Q: What does ML-DFT (r2SCAN) give for tetragonal BaIr2Zn2 (#129)?
A: The E_coh (SOC) is 3.82 eV/atom.

Task: estimate the ML-r2SCAN+rVV10 result for orthorhombic CaSnSb (#63).
Answer: E_coh (SOC) 3.34 eV/atom

Task: estimate the ML-DFT (r2SCAN) result for Ca2Co2SiC (Immm).
Answer: E_coh (SOC) 4.61 eV/atom

Task: estimate the ML-DFT (r2SCAN) result for tetragonal Sr2CaNi2 (#127).
Answer: E_coh (SOC) 2.89 eV/atom

Task: estimate the ML-r2SCAN+rVV10 result for orthorhombic (SF6)(F2) (#63).
Answer: E_coh (SOC) 2.62 eV/atom

Task: estimate the ML-DFT (r2SCAN) result for Sr3W2O9 (R-3m).
Answer: E_coh (SOC) 6.18 eV/atom

Task: estimate the ML-DFT (r2SCAN) result for orthorhombic La2PdGa3 (#25).
Answer: E_coh (SOC) 4.18 eV/atom

Task: estimate the ML-DFT (r2SCAN) result for Ba3B2 (P4/mmm).
Answer: E_coh (SOC) 3.78 eV/atom

Q: What does ML-r2SCAN+rVV10 give for Sc6InBi3 (Pbam)?
A: The E_coh (SOC) is 4.00 eV/atom.

Q: What does ML-DFT (r2SCAN) give for monoclinic RbAgGdF5 (#15)?
A: The E_coh (SOC) is 4.65 eV/atom.

Q: What does ML-DFT (r2SCAN) give for Ti3Rh2Sn3 (P-62m)?
A: The E_coh (SOC) is 4.76 eV/atom.

Task: estimate the ML-DFT (r2SCAN) result for orthorhombic Zr2TaIr3 (#71).
Answer: E_coh (SOC) 7.18 eV/atom

Q: What does ML-DFT (r2SCAN) give for rhombohedral SrIr6Ti12 (#166)?
A: The E_coh (SOC) is 5.83 eV/atom.

Q: What does ML-DFT (r2SCAN) give for orthorhombic Ca4Mg4Zn8IrPt7 (#25)?
A: The E_coh (SOC) is 3.58 eV/atom.

Q: What does ML-r2SCAN+rVV10 give for rhombohedral YScSb2 (#166)?
A: The E_coh (SOC) is 4.74 eV/atom.

Q: What does ML-DFT (r2SCAN) give for orthorhombic HfCuAl2 (#63)?
A: The E_coh (SOC) is 4.66 eV/atom.

Q: What does ML-DFT (r2SCAN) give for monoclinic In2CaF8 (#12)?
A: The E_coh (SOC) is 4.39 eV/atom.

Q: What does ML-DFT (r2SCAN) give for tetragonal MgRhPt2B (#123)?
A: The E_coh (SOC) is 5.26 eV/atom.

Q: What does ML-DFT (r2SCAN) give for Ti2NiGa (P4/mmm)?
A: The E_coh (SOC) is 4.60 eV/atom.

Task: estimate the ML-DFT (r2SCAN) result for tetragonal Al3Zn6Fe5GeW9 (#139).
Answer: E_coh (SOC) 4.72 eV/atom

Q: What does ML-DFT (r2SCAN) give for hexagonal CaPt2Si3 (#191)?
A: The E_coh (SOC) is 5.15 eV/atom.

Task: estimate the ML-DFT (r2SCAN) result for La2Zn5Sc3 (I-42m).
Answer: E_coh (SOC) 3.10 eV/atom

Task: estimate the ML-DFT (r2SCAN) result for monoclinic Cd2AmIrO6 (#14).
Answer: E_coh (SOC) 4.44 eV/atom

Q: What does ML-DFT (r2SCAN) give for orthorhombic RuCu4Zn5 (#47)?
A: The E_coh (SOC) is 3.00 eV/atom.

Q: What does ML-DFT (r2SCAN) give for trigonal YScZr2Sn2 (#156)?
A: The E_coh (SOC) is 4.84 eV/atom.

Q: What does ML-DFT (r2SCAN) give for orthorhombic Al6Zn8Pt3Rh6 (#71)?
A: The E_coh (SOC) is 4.18 eV/atom.

Q: What does ML-DFT (r2SCAN) give for YCoAg (I4/mmm)?
A: The E_coh (SOC) is 4.00 eV/atom.

Q: What does ML-r2SCAN+rVV10 give for orthorhombic Sr4AsS2 (#63)?
A: The E_coh (SOC) is 4.32 eV/atom.

Q: What does ML-DFT (r2SCAN) give for orthorhombic Y2Zr6O15 (#38)?
A: The E_coh (SOC) is 7.41 eV/atom.

Task: estimate the ML-DFT (r2SCAN) result for orthorhombic Sc6Ir5Au (#65).
Answer: E_coh (SOC) 6.01 eV/atom

Q: What does ML-DFT (r2SCAN) give for tetragonal SrOSn5 (#123)?
A: The E_coh (SOC) is 3.34 eV/atom.

Q: What does ML-DFT (r2SCAN) give for triclinic K4WO5 (#2)?
A: The E_coh (SOC) is 4.63 eV/atom.